Learned estimates of DFT results for known or invented materials (not calculations):

compound  symmetry  functional  m_h [m0]
BaNaAlF6  #149  ML-r2SCAN  15.9
K6PoI8  #139  ML-r2SCAN+U+rVV10  4.5
Y2ZrGeSe6  #166  ML-r2SCAN+rVV10  0.67
ReTcH2F12  #2  ML-r2SCAN+rVV10  28.6
Rb2UBr4Cl2  #139  ML-r2SCAN+rVV10  11.4
Cs2SF6  #12  ML-r2SCAN  14.0
SrPbHgO2Br2  #8  ML-r2SCAN+rVV10  1.98
La7Tc2PtO17  #6  ML-r2SCAN  11.0
Ba2PuO5  #15  ML-r2SCAN+U  10.9
Mg2CdSeS2  #36  ML-r2SCAN  1.68
CsCoPtS4  #2  ML-r2SCAN  2.53
C12H16Cu2N8  #43  ML-r2SCAN+rVV10  12.8
Tl2HfF6  #164  ML-r2SCAN  2.43
Ba2CoUO6  Fm-3m  ML-r2SCAN+U  3.3
Ba2YNi2AlO7  #46  ML-r2SCAN+U  1.52
InClO2  #13  ML-r2SCAN+U  1.93